Estimates, from a fitted model

# ML-estimated atomic volume [Å³ per atom]; ML-estimated thermal expansion coefficient [10⁻⁶/K]; ML-estimated melting point [K]; ML-estimated heat conductivity [W m⁻¹ K⁻¹]; ML-estimated hardness [GPa]
Rb<sub>2</sub>KIn<sub>0.99</sub>Ce<sub>0.01</sub>F<sub>6</sub>: 18.88, 24.6, 1352, 1.58, 1.31
Na<sub>2</sub>Ta<sub>2</sub>Ti<sub>2</sub>O: 17.60, 14.2, 1538, 5.9, 4.52
Ti<sub>7</sub>Se<sub>3</sub>: 16.57, 12.3, 1880, 3.00, 6.1
PdCrSF: 14.42, 11.7, 1273, 2.72, 3.84
Fe4Co5Ni0.85Pd0.15: 11.62, 10.0, 1648, 113, 2.39
BaY<sub>2</sub>H<sub>8</sub>: 11.92, 13.7, 1241, 3.35, 3.93
CuLaMo2O8: 14.69, 8.4, 1348, 1.86, 4.64
Hf<sub>2</sub>B<sub>2</sub>Mo: 13.18, 6.3, 2782, 46.0, 19.0
Yb<sub>2</sub>Ga<sub>9</sub>Pt<sub>3</sub>: 17.40, 13.9, 1162, 15.5, 4.98
Mg<sub>2</sub>Zn<sub>2</sub>TeSeO<sub>2</sub> (P3m1, trigonal): 18.78, 8.3, 1539, 2.69, 2.81
Y2FeGe2: 20.2, 12.5, 1735, 2.37, 6.5
H<sub>8</sub>C<sub>2</sub>OBrN (P2<sub>1</sub>/c, monoclinic): 9.70, 30.6, 374, 1.24, 0.97
HRhAu<sub>2</sub>F<sub>10</sub>: 13.49, 24.3, 494, 1.24, 2.23
AgZr<sub>2</sub>P<sub>3</sub>O<sub>12</sub>: 14.26, 0.2, 1653, 2.70, 7.3
KVH<sub>2</sub>O<sub>4</sub>: 12.73, 28.2, 708, 1.63, 1.82
CsCa0.95Tm0.05Br2.4I0.6: 38.5, 34.2, 1049, 0.60, 0.473
La<sub>8</sub>Ge<sub>7</sub>Cl<sub>7</sub>: 25.7, 17.5, 1427, 6.5, 2.56
MnTiSe<sub>2</sub>Br: 23.1, 14.4, 1267, 2.24, 2.21
LuCa: 35.0, 16.9, 1296, 36.6, 0.58
Al6SbRuO13: 9.52, 5.6, 1867, 6.2, 17.2
Sn2H16SeN3O6F9: 9.79, 26.1, 461, 1.00, 0.84
Ba4CuH4N2Cl2: 20.9, 18.3, 1003, 1.11, 2.53
SiB<sub>3</sub>Te<sub>6</sub>: 26.5, 15.2, 842, 3.26, 3.55
Zn<sub>0.29</sub>Cd<sub>0.71</sub>S: 23.5, 5.2, 1592, 5.6, 1.45